K2SnAs2S6 in P-3 by ML-r2SCAN and r2SCAN+rVV10 -> static dielectric constant ε_0 10.2